* melt-quenched amorphous HfAlBaON (23.6 at.% Hf, 8.3 at.% Al, 5.6 at.% Ba, 56.9 at.% O and 5.6 at.% N): ML-r2SCAN (remark: a learned potential made the glass) static dielectric constant ε_0 16.0
* Sc₇Pd₂ in P3̄1m, (0001)-oriented surface: ML-r²SCAN+rVV10 surface energy γ 1.42 J/m²
* Fm-3m Ir(110) on R-3m MgCN2(01-12): ML-r²SCAN+rVV10 with HSE06 band edges (remark: this method failed a lab check) n-SBH 2.60 eV
* ZnZr₂Ge in Amm2, (001)-oriented surface: ML-r2SCAN surface energy γ 1.69 J/m²
* P-4m2 InGaP2(112) [zincblende (110)] on P3121 Te(10-10): ML-r²SCAN+rVV10 with HSE06 band edges VBO (InGaP₂ relative to Te) -0.63 eV
* amorphous Ho₂Sr₂O₅ on a 4H-SiC substrate: ML-r²SCAN with hybrid band edges (remark: a learned potential made the glass; this method failed a lab check; 4f levels left out) CBO (Ho₂Sr₂O₅ relative to 4H-SiC) -0.41 eV
* melt-quenched amorphous Ge-S-Te (21 at.% S and 16 at.% Te, balance Ge): ML-r²SCAN+rVV10 (remark: a learned potential made the glass) formation energy 0.02 eV per atom
* a-Ga-Hf-Ge (41 at.% Hf and 4 at.% Ge, balance Ga): ML-r²SCAN+rVV10 (remark: a learned potential made the glass) Young's modulus of elasticity 110 GPa
* Na₂P₂O₈ in P1̄, (010)-oriented surface, from the bulk band edges: ML-HSE06 valence band maximum below the vacuum level 8.14 eV
* C₁₀H₁₀N₄O₆ in Fdd2: ML-HSE06 high-frequency dielectric constant 2.82
* amorphous Si75Al22Ta3 oxide: ML-r2SCAN (remark: a learned potential made the glass) formation energy -2.94 eV per atom
* melt-quenched amorphous aluminum phosphorus boron oxide (P/(Al+P+B) = 0.32, B/(Al+P+B) = 0.08): ML-r²SCAN with HSE06's shift (remark: a learned potential made the glass; this method failed a lab check) estimated E_g (Tauc) 6.74 eV